Estimated by a model fitted to DFT

Crystal, Space group, System, Functional, Result
4H-SiC, P63mc, nearest-neighbor Sn_C–S_C pair, ML-DFT-HSE06, association energy (positive = bound) for (S_C–Sn_C)• from S_C• + Sn_C× -0.03 eV
zinc-blende AlAs, -, nearest-neighbor Te_As–Nb_Al pair, ML-predicted DFT-HSE06, association energy (positive = bound) for (Nb_Al–Te_As)× from Nb_Al′ + Te_As• 0.78 eV
sapphire (Al2O3), -, nearest-neighbor O_i–C_i pair, surrogate DFT-HSE06, association energy (positive = bound) for neutral pair from neutral constituents 2.29 eV
zinc-blende GaAs, F-43m, nearest-neighbor N_As–F_As pair, estimated DFT-HSE06, association energy (positive = bound) for (F_As–N_As)• from F_As• + N_As× 0.42 eV
HfO2, Pca21, nearest-neighbor Ta_Hf–Si_O pair, ML-estimated DFT-HSE06, association energy (positive = bound) for neutral pair from neutral constituents 2.38 eV
2H-WS2, P63/mmc, N on S's site next to Si on S's site, ML-estimated DFT-HSE06, association energy (positive = bound) for (N_S–Si_S)• from N_S× + Si_S× + h⁺ 0.73 eV
beta-Ga2O3, C2/m, nearest-neighbor N_i–Cu_Ga pair, ML-DFT-HSE06, association energy (positive = bound) for Fermi level at the host's own trapped hole's level 0.59 eV
alpha-quartz SiO2, P3221, Ag on Si's site next to a vacancy of O, estimated DFT-HSE06, association energy (positive = bound) for (Ag_Si–V_O)′ from Ag_Si′ + V_O× 5.12 eV
cubic BAs, -, nearest-neighbor Ni_i–P_B pair, ML-DFT-HSE06, association energy (positive = bound) for Fermi energy at the valence band edge -0.07 eV
wurtzite AlN, P63mc, nearest-neighbor Mn_Al–Hf_Al pair, ML-estimated DFT-HSE06, association energy (positive = bound) for (Hf_Al–Mn_Al)••• from Hf_Al• + Mn_Al•• -1.06 eV
2H-MoS2, -, nearest-neighbor Sr_Mo–Ca_Mo pair, ML-predicted DFT-HSE06, association energy (positive = bound) for (Ca_Mo–Sr_Mo)′′′ from Ca_Mo′′ + Sr_Mo′ 0.01 eV
bixbyite In2O3, Ia-3, Ga on In's site next to a vacancy of O, ML-predicted DFT-HSE06, association energy (positive = bound) for neutral pair from neutral constituents 0.41 eV
rutile GeO2, -, nearest-neighbor N_O–Ag_Ge pair, estimated DFT-HSE06, association energy (positive = bound) for neutral pair from neutral constituents 1.52 eV
diamond cubic Si, Fd-3m, nearest-neighbor Bi_Si–Ag_Si pair, ML-DFT-HSE06, association energy (positive = bound) for (Ag_Si–Bi_Si)• from Ag_Si× + Bi_Si• 0.38 eV
zinc-blende CdTe, F-43m, nearest-neighbor Li_i–V_Cd pair, surrogate DFT-HSE06, association energy (positive = bound) for neutral pair from neutral constituents 1.39 eV
B1 MgO, -, nearest-neighbor S_O–Br_O pair, estimated DFT-HSE06, association energy (positive = bound) for (Br_O–S_O)••• from Br_O• + S_O•• 0.04 eV
monoclinic ZrO2, -, nearest-neighbor Y_Zr–Be_Zr pair, ML-predicted DFT-HSE06, association energy (positive = bound) for Fermi level at the host's own trapped hole's level 1.13 eV
HfZrO4, Pc, "nearest-neighbor V_Zr–Sc_Hf pair, ordered alloy structure", ML-DFT-HSE06, association energy (positive = bound) for (Sc_Hf–V_Zr)′ from Sc_Hf′ + V_Zr× 0.35 eV
cubic diamond (C), -, nearest-neighbor Zn_C–Be_C pair, ML-predicted DFT-HSE06, association energy (positive = bound) for (Be_C–Zn_C)′ from Be_C′ + Zn_C× 4.28 eV
zinc-blende GaSb, F-43m, nearest-neighbor Hf_Ga–B_Ga pair, surrogate DFT-HSE06, association energy (positive = bound) for (B_Ga–Hf_Ga)• from B_Ga× + Hf_Ga• 0.05 eV
zinc-blende InP, F-43m, O on P's site next to W on In's site, ML-DFT-HSE06, association energy (positive = bound) for (O_P–W_In)•• from O_P• + W_In• 0.42 eV
rhombohedral LaAlO3, R-3c, As on La's site next to Ga on Al's site, estimated DFT-HSE06, association energy (positive = bound) for Fermi energy at mid-gap 0.1 eV
diamond-cubic Ge, Fd-3m, nearest-neighbor Zn_Ge–Cl_Ge pair, surrogate DFT-HSE06, association energy (positive = bound) for Fermi energy at the valence band edge 2.33 eV
Si2N2O, Cmc21, Hf on Si's site next to In on Si's site, estimated DFT-HSE06, association energy (positive = bound) for Fermi energy at mid-gap -0.02 eV